We note that Cu2SiO4 [R-3] has an ML-estimated band gap of 1.6 eV.
We note that Bi3Pd has an ML-estimated heat of formation of -0.14 eV per atom.